Within ML-r2SCAN+rVV10, a (001) slab of monoclinic As2Te3 (C2/m, no. 12) is found to have an IP of 4.9 eV.
A (21-30) slab of hexagonal CaMg2Al6O12 (P-6, no. 174) was studied in ML-DFT-r2SCAN, where its IP equals 5.8 eV.